Surrogate-model predictions

Within ML-r²SCAN+rVV10, P63/mmc Nb2AlC(0001) on Fm-3m Pt(111) is found to have a work of separation W_sep of 6.07 J/m2.